Compound & Symmetry & Functional & Hole mass (in the ab plane) [m_e] \\
\hline
Ti2Pt2MgSn & I-42d & ML-r2SCAN & 2.0 \\
RbBi & I4_1/acd & ML-r2SCAN & 1.3 \\
RbTlI2 & R-3m & ML-r2SCAN+rVV10 & 1.9 \\
Na3Tl3PbO8 & R-3m & ML-r2SCAN & 2.1 \\
KBaSb & P6_3/mmc & ML-r2SCAN+rVV10 & 0.9 \\
SrMg2FeH8 & P-3m1 & ML-r2SCAN & 7 \\
Ti3Pt4Sn4 & I-42m & ML-r2SCAN & 1.0 \\
K2CdGeAs2 & P3m1 & ML-r2SCAN & 0.9 \\
Si2H2Se3 & P-421c & ML-r2SCAN+rVV10 & 1.6 \\
BaPbCr2O5 & P31m & ML-r2SCAN+U & 3 \\
P2Te2S & R-3m & ML-r2SCAN+rVV10 & 0.4 \\
ScCl3 & R-3 & ML-r2SCAN+rVV10 & 4 \\